A fitted model's guesses for materials that may not exist

Al(001) bonded to Pd-terminated PdCoO₂(0001) was studied in ML-r²SCAN+rVV10 (remark: this method failed a lab check), where its W_sep equals 5.47 J/m^2. the monoclinic Cs₂(OH)Br(001) surface in P2₁/m, monoclinic was studied in ML-BEEF-vdW, on RPBE's structures, where its E_ads(H) from BEEF-vdW equals 1.16 eV. amorphous (SiO₂)₀.₈₁(Ta₂O₅)₀.₁₉ was studied in ML-r²SCAN+rVV10 (remark: a learned potential made the glass), where its volumetric mass density equals 3.96 g/cm3. cubic P₂Ru in Fd-3m, cubic was studied in ML-r²SCAN, where its enthalpy of formation equals -0.39 eV per atom. Within ML-r²SCAN, DyCo4Mn in F-43m (remark: without LO-TO splitting) is found to have a maximum zone-center phonon frequency (no LO-TO splitting) of 304 cm⁻¹. Within ML-r²SCANh, rhombohedral Sr₈Sb₁₀O₂₇ in R-3, rhombohedral is found to have a static ε_r of 28.2. Within ML-r²SCAN, orthorhombic Ce₂BiCuS₅ in Pnma, orthorhombic is found to have an electron band mass of 7.4 m_0. cubic LiZnCu₂P₂ in F-43m, cubic was studied in ML-r²SCAN, where its compression modulus equals 94 GPa.